Surrogate-model predictions

cubic LaZn (100)/zinc-blende boron nitride (110) junction / ML-predicted r2SCAN+rVV10 (remark: this method failed a lab check: work of separation) / ideal work of separation 1.76 J/m2
Pm-3m Cu3Au(110) on P-4m2 CdZnTe2(100) [zincblende (110)] / ML-predicted r2SCAN+rVV10 (remark: this method failed a lab check: work of separation) / ideal work of separation 1.34 J/m2
monoclinic molybdenum ditelluride (001)/orthorhombic Ag₂GeS₃ (100) junction / ML-predicted r2SCAN+rVV10 (remark: this method failed a lab check: work of separation) / ideal work of separation 0.32 J/m2
cubic LaPt₂ (100)/hexagonal niobium diselenide (0001) junction / ML-predicted r2SCAN+rVV10 / ideal work of separation 1.72 J/m2